Fe7Cr6Np3Si6Ge (space group P21/c); ML-r2SCAN meta-GGA; E_form -0.27 eV per atom
amorphous Si32N28H34C6 at 2.658 g/cm³; ML-r2SCAN+rVV10 (remark: a learned potential made the glass); energy of formation from the elements -0.51 eV per atom
natrotantite (Ta4Na2O11), W_Ta; ML-DD-RSH-CAM (remark: further charges may be stable); (0/−) defect level above the top of the valence band 4.76 eV
FeRu4ZnAl2 (space group P4/mmm); ML-r2SCAN meta-GGA; plasma frequency ωp 4.13 eV
CoBe2O4 (space group Fddd); ML-HSE06 hybrid DFT; estimated bandgap energy 2.36 eV
Ta with Tl in solid solution (650 K); ML-r2SCAN meta-GGA; grain-boundary segregation free energy ΔG_seg -0.52 eV
ZrRu2/silicon(001) interface, with interfacial Mg; ML-r2SCAN with HSE06 band edges (remark: this method failed a lab check); φBn 0.41 eV
a-Ga22.5Al20O44.8N12.6; an ML model of a learned potential; mass density (ρ) 3.75 g/cm3